ML estimates for real and hypothetical materials (not first-principles results):

NbAl35N36 in P3m1 / ML-DFT (r2SCAN) / density-of-states mass m_d* for holes: 6.8 m0
NpLiCs2Cl6 in Fm-3m / ML-r²SCAN+rVV10 / density-of-states mass m_d* for holes: 16.1 m0
Mo2SiO5 in P3m1 / ML-DFT (r2SCAN) / density-of-states mass m_d* for holes: 6.7 m0
CsCuH2 in Fddd / ML-DFT (r2SCAN) / density-of-states mass m_d* for holes: 4.0 m0